README: all listed values are machine-learned estimates of what the stated method would give and should not be cited as calculations or measurements. Some random noise has been added.

The surrogate r2SCAN+rVV10 value of the relaxed work of separation for the Al (001)/MoSi2 (001) (molybdenum disilicide structure) interface with 13.0 atoms/nm² of Cl (remark: this method has passed no lab check, and failed one on pairs that react) is 1.38 J/m^2.
The predicted binding energy of the complex (isolated defects minus complex) for neutral defects for a defect pair of cadmium incorporated on the gallium sublattice and an interstitial carbon atom (Cd(Ga)–C(i)) in beta-Ga2O3, using surrogate HSE06 hybrid DFT, is 2.5 eV.
Note on the V3B2/Si (111) heterointerface hosting the As-on-Si substitution (remark: an idealized interface): segregation energy (dopant energy at the best interface site minus that inside the semiconductor) with surrogate r2SCAN meta-GGA is -0.79 eV.
Here the E_bind for neutral defects (> 0 is attractive) for Zn on Si's site next to interstitial S in zinc-blende SiGe (F-43m, an ordered alloy) is given by surrogate HSE06 hybrid DFT as 1.29 eV.
The surrogate r2SCAN meta-GGA functional places the work of separation after relaxation for Hf-ended HfB2 (0001) (aluminium diboride structure) coated with Ru (0001), with a sheet density of 5.0e14 O atoms per cm² at the boundary (remark: not checked against measurements) at 2.3 J/m^2.
